crystal; space group; functional; ab-plane effective electron mass [m0]
trigonal PdPbMoO₆; P-31c; ML-r²SCAN; 1.5
tetragonal BaV₂GeO₄; I-42m; ML-r²SCAN; 1.1
Cs2RbNbTe4; I-42m; ML-r2SCAN+rVV10; 1.0
hexagonal Ba₇F₁₂Cl₂; P-6; ML-r²SCAN; 0.8
tetragonal Sr₃CaTe₄; P4/mmm; ML-r2SCAN+rVV10; 0.3
rhombohedral Gd₆AlCl₁₂; R-3; ML-r2SCAN+rVV10; 8
tetragonal MgHgF₄; I4/mcm; ML-r2SCAN+U; 0.5
tetragonal Mg₂SnSiAs₄; I-42m; ML-r²SCAN; 0.16
tetragonal CuPC₂; I-42d; ML-r²SCAN; 0.5
tetragonal BaAgF₄; I4/mcm; ML-r²SCAN; 28
tetragonal Fr₂MgH₄; I4/mmm; ML-r²SCAN; 0.4
rhombohedral Mg₃Si₉B₃₆Pt; R3m; ML-r²SCAN; 0.5